A fitted model's guesses for possibly hypothetical materials (not simulated directly):

ML-r²SCAN+rVV10 with HSE06 band edges gives Ir2Si (001) (Pnma) on BAs (110) (F-43m) (remark: this method failed a lab check) an electron barrier height of 1.38 eV.